In place of calculations or measurements, all entries below give a machine-learned model's estimate of what the named method would yield. Some random noise has been added.

Evaluating the work of separation (relaxed separated slabs minus the joined interface, per unit area, with the impurity on its preferred side) for the Sn (100)/CuAl2-type Ni<sub>2</sub>B (101) stack with fluorine at 1.00 monolayer coverage between the layers (remark: not checked against measurements) with ML-predicted r²SCAN gives 1.15 J/m2.
ML-predicted HSE | the tantalum–sodium complex (Ta_La–Na_i) in rhombohedral perovskite LaAlO3 | binding energy Eb for neutral pair from neutral constituents (positive means attraction) | about 2.84 eV
Method: ML-predicted HSE; property: binding energy E_b (energy released on pairing) for neutral pair from neutral constituents; structure: the complex formed by an aluminum atom occupying a copper lattice site and a cadmium atom occupying a copper lattice site (Al_Cu–Cd_Cu) in cuprite cuprous oxide; value: 1.76 eV.
Note on substitutional antimony on the Si site at the boundary between SiGe (100) and a film of LuSi (remark: an idealized interface): interface segregation energy with ML-predicted r²SCAN is about 0.12 eV.
For W on Si's site next to interstitial Cl in diamond cubic Si (Fd-3m), the ML-predicted HSE E_bind (isolated defects minus complex) for neutral defects is 0.7 eV.
We report the ML-predicted r²SCAN solute segregation energy (energy with the dopant at its preferred interface site less that with it in the semiconductor) for the HfRh/Si (111) heterointerface hosting substitutional gallium (remark: an idealized interface) as about -0.9 eV.
System: Y<sub>3</sub>Si<sub>5</sub> on Ge (111) with substitutional gallium on the Ge site at the interface (remark: an idealized interface); functional: ML-predicted r²SCAN; segregation energy (dopant energy at the best interface site minus that inside the semiconductor): 0.0 eV.
Using ML-predicted HSE, we find that the association energy (energy cost of separating the pair) for neutral pair from neutral constituents for a Ba–Na defect pair (Ba$_{\mathrm{Ti}}$–Na$_{\mathrm{i}}$) in rutile TiO$_2$ is 3.8 eV.
Result for the (F_i + Nb_i) complex in silicon-I, ML-predicted HSE level, pair binding energy for neutral defects (isolated defects minus complex): 0.98 eV.
In ML-predicted HSE, the association energy for neutral pair from neutral constituents (> 0 is attractive) associated with a nearest-neighbor B_Hf–Re_Hf pair in o-HfO₂ (Pca2₁) is 1.44 eV.
